| Formula | Functional | Remark | Work of separation [J/m²] |
|---|---|---|---|
| rhombohedral Sb (0001)/TiO₂ (101) (I4₁/amd) | ML-r²SCAN+rVV10 | this method failed a lab check | 0.3 |
| cubic GaP (100)/rhombohedral SrZrN₂ (10-14) | ML-r²SCAN+rVV10 | this method failed a lab check | 1.4 |
| P63/mmc PtSn(10-11) on Fd-3m YRh2(111) | ML-r²SCAN+rVV10 | this method failed a lab check | 3.6 |
| cubic SrCl₂ (111)/orthorhombic BeSiN₂ (010) | ML-r²SCAN+rVV10 | this method failed a lab check | 0.7 |
| hexagonal MgB₂ (10-11)/tetragonal K₂MgH₄ (001) | ML-r²SCAN+rVV10 | this method failed a lab check | 0.5 |
| cubic InP (110)/hexagonal Zr (10-11) | ML-r²SCAN+rVV10 | this method failed a lab check | 3.0 |
| SnSe (010) (Cmcm)/rhombohedral TlSbTe₂ (0001), fit 2 | ML-r²SCAN+rVV10 | this method failed a lab check | 0.4 |
| Fm-3m KF(100) on Fm-3m TbAs(100) | ML-r²SCAN+rVV10 | this method failed a lab check | 0.5 |
| cubic Ar (110)/scheelite-type SrZnF₄ (001) | ML-r²SCAN+rVV10 | this method failed a lab check | 0.1 |
| B3 AlSb (110)/orthorhombic YAlO₃ (100) | ML-r²SCAN+rVV10 | this method failed a lab check | 1.0 |
| Fm-3m KCl(100) on P41212 TeO2(101) | ML-r²SCAN+rVV10 | this method failed a lab check | 0.3 |
| hexagonal NiSb (10-11)/trigonal CaMg₂As₂ (10-11) | ML-r²SCAN+rVV10 | this method failed a lab check | 1.4 |
| C2221 Y3TaO7(110) on I-42d SiO2(110) | ML-r²SCAN+rVV10 | this method failed a lab check | 2.6 |
| fcc Cu (110)/orthorhombic Ag₂O₃ (010) | ML-r²SCAN+rVV10 | this method failed a lab check | 4.9 |
| hexagonal YB₂ (10-11)/cubic LaRh₂ (111) | ML-r²SCAN+rVV10 | this method failed a lab check | 2.8 |
| fcc Cu (100)/hexagonal MoS₂ (0001) | ML-r²SCAN+rVV10 | this method failed a lab check | 1.1 |